Values estimated by a neural network for known or invented materials

film of Sb(0001) on baddeleyite-structured ZrO₂(1̄11) / ML-r2SCAN+rVV10 with HSE06 band edges / Schottky barrier height for electrons: 1.7 eV
B2 HoAu, (100) face / ML-r2SCAN / work function: 4.2 eV
Fm3̄m KI(100) on a R3̄m SrNiF₆(101̄0) substrate / ML-r2SCAN+rVV10 with HSE06 band edges / valence band offset ΔE_v (positive if lower in SrNiF₆): 3.2 eV
F-43m TmNiSb(110) on Fm-3m KI(100) / ML-r2SCAN+rVV10 with HSE06 band edges (remark: 4f levels left out) / valence band offset ΔE_v (positive if lower in KI): 3.7 eV
BaY gate electrode on HfSiO₄ / ML-r2SCAN (remark: a learned potential made the glass; this method failed a lab check) / effective metal work function: 3.6 eV
Hf8In2Tc4N7 in Pm-3m / ML-r2SCAN / electrical resistivity at 300 K: 39 μΩ cm
MgTi₃Y₅O₁₆ in P1 / ML-r2SCAN+U / average electron effective mass: 12 m_0
Zn(0001)/1L WSe₂ / ML-r2SCAN+rVV10 / unrelaxed W_sep: 0.4 J m⁻²